We used a machine-learned model to estimate what the named method would give for every value below; these are not calculations or measurements. Some random noise has been added.

The ML-estimated HSE value of the binding energy (positive if they attract) (between neutral defects) for the $\mathrm{Pd_{B}}$-$\mathrm{Al_{i}}$ associate in hexagonal BN is 7.10 eV.
[ML-estimated HSE] The pairing energy (neutral pair from neutral constituents, positive if bound) for the Ca_C–Va_C center in diamond (C) is 8.1 eV.
The ML-estimated HSE pair binding energy (isolated defects minus complex) for neutral pair from neutral constituents for Si_Se–Scᵢ in zincblende zinc monoselenide is 3.5 eV.
In ML-estimated HSE, the binding energy (positive if they attract) (between neutral defects) associated with the ruthenium–carbon complex (Ru$_\text{i}$–C$_\text{i}$) in rhombohedral perovskite AlLaO$_3$ is about 4.3 eV.
